Surrogate-model predictions

TiB(101) deposited on Mg3Sb2(0001) by ML-r²SCAN+rVV10 (remark: this method failed a lab check: work of separation) => work of separation (WoS) 2.5 J/m^2
AgCuS(100) deposited on Sr4As2O(110) by ML-r²SCAN+rVV10 => work of separation (WoS) 0.9 J/m^2
Ti3InN(111) deposited on Ga(001) by ML-r²SCAN+rVV10 => work of separation (WoS) 2.8 J/m^2
HfRu(111) deposited on Sr2NI(11-20) by ML-r²SCAN+rVV10 (remark: this method failed a lab check: work of separation) => work of separation (WoS) 1.6 J/m^2
Os(0001) deposited on Mg2PN3(100) by ML-r²SCAN+rVV10 (remark: this method failed a lab check: work of separation) => work of separation (WoS) 1.8 J/m^2
interface between W(110) and TaSi2(11−21) by ML-r²SCAN+rVV10 (remark: this method has passed no lab check, and failed one on pairs that react) => interfacial cleavage energy 4.6 J/m^2
Pt2Si(101) deposited on KSmS2(10-14) by ML-r²SCAN+rVV10 (remark: this method failed a lab check: work of separation) => work of separation (WoS) 1 J/m^2
interface between Fe(110) and Ta3N5(110) by ML-r²SCAN+rVV10 (remark: this method failed its lab check) => interfacial cleavage energy 2.4 J/m^2
P-4m2 AlInP2(001) [zincblende (100)] on I4/mcm KN3(112) by ML-r²SCAN+rVV10 => work of separation (WoS) 0.5 J/m^2
F-43m ZrCoBi(110) on I-42d CuGaS2(110) by ML-r²SCAN+rVV10 => work of separation (WoS) 1.4 J/m^2
MoC(10-10) deposited on Nb2B3(010) by ML-r²SCAN+rVV10 => work of separation (WoS) 5.2 J/m^2
β-Co(100) deposited on NbRuSb(100) by ML-r²SCAN+rVV10 (remark: this method failed a lab check: work of separation) => work of separation (WoS) 2.9 J/m^2
Fm-3m Na2Te(111) on Cmcm Ca3VN3(010) by ML-r²SCAN+rVV10 => work of separation (WoS) 0.8 J/m^2
Ti2AlC(0001) deposited on PtSn2(110) by ML-r²SCAN+rVV10 => work of separation (WoS) 3.5 J/m^2
hexagonal Si3N4(10-10) deposited on YPtSb(110) by ML-r²SCAN+rVV10 => work of separation (WoS) 2 J/m^2
Y2C3(110) deposited on TiSi2(001) (Cmcm) by ML-r²SCAN+rVV10 => work of separation (WoS) 2.2 J/m^2